Machine-learning estimates, not calculations

hexagonal Co(0001)/TlCl(110) was studied in ML-predicted r2SCAN+rVV10 (remark: this method failed a lab check: work of separation), where its ideal work of separation (W<sub>sep</sub>) equals 0.9 J m-2.